Neural-network predictions for possibly hypothetical materials (not calculations).

Calculations on CaSe₂Zn (#31) with ML-r2SCAN+rVV10 yield a hole mass parallel to the c-axis of 1.1 m₀. Calculations on Cl₉Cs₂F₁₁Np₂Sn (#194) with ML-r2SCAN+rVV10 yield a hole mass parallel to the c-axis of 11 m₀. With ML-r2SCAN+rVV10, we obtain for AsCa₄Se₂ (#63) a hole mass parallel to the c-axis of 4 m₀. With ML-r2SCAN+U+rVV10, we obtain for Br₅IK₂V (#107) a hole mass parallel to the c-axis of 1.4 m₀. With ML-DFT (r2SCAN), we obtain for CsF₆V (#132) a hole mass parallel to the c-axis of 8 m₀. With ML-DFT (r2SCAN), we obtain for BaCa₂N₄W (#31) a hole mass parallel to the c-axis of 3 m₀. With ML-r2SCAN+rVV10, we obtain for CdCl₂F₂K₂ (#139) a hole mass parallel to the c-axis of 6 m₀. Calculations on SSeSr₄Te₂ (#121) with ML-r2SCAN+rVV10 yield a hole mass parallel to the c-axis of 1.2 m₀. Calculations on AgBeSe₄U (#74) with ML-DFT (r2SCAN) yield a hole mass parallel to the c-axis of 1.8 m₀. Calculations on AuBr₆Fr₂Mn (#139) with ML-r2SCAN+U+rVV10 yield a hole mass parallel to the c-axis of 0.6 m₀. Calculations on CeO₅RbV (#15) with ML-DFT (r2SCAN) yield a hole mass parallel to the c-axis of 0.8 m₀. With ML-DFT (r2SCAN), we obtain for CN₄Zr₂ (#164) a hole mass parallel to the c-axis of 0.6 m₀.